Surrogate-model predictions

Crystal; Functional; Remark; Interfacial work of separation [J m-2]
ScAlN2(100) [Pmc2_1] [wurtzite (11-20)]/LaOS(110) [Cmce]; ML-r2SCAN+rVV10; -; 1.11
LaNi2(111) [Fd-3m]/Ti3AlC(111) [Pm-3m]; ML-r2SCAN+rVV10; -; 2.99
ZnF2(100) [P4_2/mnm]/TeO3(01-12) [R-3c]; ML-r2SCAN+rVV10; -; 1.57
NbRh3(110) [Pm-3m]/Ga2Se3(010) [Cc]; ML-r2SCAN+rVV10; this method failed a lab check: work of separation; 2.83
YZn(100) [Pm-3m]/TiRe(100) [Pm-3m]; ML-r2SCAN+rVV10; -; 4.11
tugarinovite-structured MoO2(100)/Ga(010) interface; ML-r2SCAN+rVV10; this method has passed no lab check, and failed one on pairs that react; 1.37
Nb3S4(10-10) [P6_3/m]/Na3OCl(100) [Pm-3m]; ML-r2SCAN+rVV10; this method failed a lab check: work of separation; 1.74
Fd-3m MgCu2(110) on P4/mmm FeNi(100); ML-r2SCAN+rVV10; -; 3.89
YMg(100) [Pm-3m]/Xe(100) [Fm-3m]; ML-r2SCAN+rVV10; this method failed a lab check: work of separation; 0.19
Al2O3(0001) [R-3c]/TlAgTe(100) [Pnma]; ML-r2SCAN+rVV10; -; 1.06
Ir(100) [Fm-3m]/ScF3(100) [Pm-3m]; ML-r2SCAN+rVV10; this method failed a lab check: work of separation; 0.51
Ca2SnO4(111) [Pbam]/GaP(110) [F-43m]; ML-r2SCAN+rVV10; -; 0.93
BaO-terminated cubic perovskite-structured BaZrO3(001)/Ca(111) interface; ML-r2SCAN+rVV10; this method failed a lab check: a work of adhesion's change between two substrates; 0.85
Co2MnSi(111) [Fm-3m]/KCuO2(010) [Cmcm]; ML-r2SCAN+rVV10; this method failed a lab check: work of separation; 0.64
Cu3Sn(100) [Pmmn]/Pt3Te4(0001) [R-3m]; ML-r2SCAN+rVV10; -; 0.8
Pt(111) [Fm-3m]/MgBr2(0001) [P-3m1]; ML-r2SCAN+rVV10; this method failed a lab check: work of separation; 0.44
P42/mnm MgSb2O6(001) on R-3m AgScO2(01-12); ML-r2SCAN+rVV10; -; 1.82
TmMg(100) [Pm-3m]/LaTaO4(001) [P2_1/c]; ML-r2SCAN+rVV10; this method failed a lab check: work of separation; 1.72
Pnma IrSi(011) on P4/mmm MnGa(001); ML-r2SCAN+rVV10; -; 3.55
Ni2In3(0001) [P-3m1]/Co(10-11) [P6_3/mmc]; ML-r2SCAN+rVV10; -; 2.45
TiSi2(111) [Fddd]/VB2(10-12) [P6/mmm]; ML-r2SCAN+rVV10; -; 3.42
X2 oxyorthosilicate-structured Y2SiO5(−111)/Fe(110) interface; ML-r2SCAN+rVV10; this method failed a lab check: a work of adhesion's change between two substrates; 1.38
scheelite-structured LiYF4(101)/Ir(111) interface; ML-r2SCAN+rVV10; this method failed a lab check: a work of adhesion's change between two substrates; 0.56
Pm-3m FeRh(100) on P63/mmc Ti3AlC2(0001); ML-r2SCAN+rVV10; -; 4.04